# Surrogate-model predictions

ML-DFT (r2SCAN) run on Tb2Ir2Ge [R-3] (remark: 4f levels left out) finished: predicted band gap = 0.00 eV
ML-r2SCAN+rVV10 run on cubic MgBa3O [Pm-3m] finished: predicted band gap = 0.00 eV
ML-DFT (r2SCAN) run on Y2Ni12Ge7 [P-6] finished: predicted band gap = 0.00 eV
ML-DFT (r2SCAN) run on tetragonal InRh4MgSc2 [P4/mmm] finished: predicted band gap = 0.00 eV
ML-r2SCAN+rVV10 run on monoclinic Li7Cr7At28PbCl4 [P2/m] finished: predicted band gap = 0.43 eV
ML-DFT (r2SCAN) run on Rb3TbH6 [P63/mmc] (remark: 4f levels left out) finished: predicted band gap = 3.04 eV
ML-DFT (r2SCAN) run on Y2Pd3CuMg4 [P-4m2] finished: predicted band gap = 0.00 eV
ML-DFT (r2SCAN) run on tetragonal Sn3Yb5 [I4/mcm] finished: predicted band gap = 0.00 eV
ML-DFT (r2SCAN) run on Ba2RuNbO6 [Fm-3m] finished: predicted band gap = 0.00 eV
ML-DFT (r2SCAN) run on rhombohedral V2Nb2BaO11 [R-3m] finished: predicted band gap = 2.65 eV
ML-DFT (r2SCAN) run on hexagonal Al3Yb5 [P6_3/mcm] finished: predicted band gap = 0.00 eV
ML-DFT (r2SCAN) run on Sc2Nb3Ge2B8 [P-4m2] finished: predicted band gap = 0.00 eV
ML-r2SCAN+U run on Ce3TiO6 [P63/mmc] finished: predicted band gap = 0.06 eV
ML-rev-vdW-DF2 run on orthorhombic GaInSe3 [Cmc2_1] finished: predicted band gap = 0.78 eV
ML-DFT (r2SCAN) run on tetragonal GaCoLa [P4/nmm] finished: predicted band gap = 0.00 eV
ML-DFT (r2SCAN) run on rhombohedral Pt15Ti2Zr2 [R-3m] finished: predicted band gap = 0.00 eV
ML-DFT (r2SCAN) run on orthorhombic GaIn2TlTe4 [I222] finished: predicted band gap = 0.33 eV
ML-DFT (r2SCAN) run on Li3TiGa3Si2O12 [P-1] finished: predicted band gap = 3.77 eV
ML-r2SCAN+rVV10 run on monoclinic C10H6MgN10Hf6 [C2/c] finished: predicted band gap = 1.04 eV
ML-r2SCAN+rVV10 run on hexagonal Sn2MnAsSe5 [P-6] finished: predicted band gap = 0.00 eV
ML-r2SCAN+rVV10 run on tetragonal PtBa3O4 [P4/mbm] finished: predicted band gap = 1.52 eV
ML-DFT (r2SCAN) run on tetragonal CoNbPd2 [P4/mmm] finished: predicted band gap = 0.00 eV
ML-DFT (r2SCAN) run on cubic PdSi26C27 [F-43m] finished: predicted band gap = 0.05 eV
ML-DFT (r2SCAN) run on tetragonal InPd5Te [P4/mmm] finished: predicted band gap = 0.00 eV